Within ML-r2SCAN with HSE06 band edges, Li_Mg in magnesium selenite (MgSeO3) in Pnma, No. 62 (remark: further charges may be stable) is found to have a transition level above valence band (0/-1) of 0.99 eV.
Fm-3m CoSi2(110) on P-3m1 CaMg2As2(0001) was studied in ML-r2SCAN+rVV10 with HSE06 band edges (remark: this method failed a lab check), where its electron barrier equals 1.06 eV.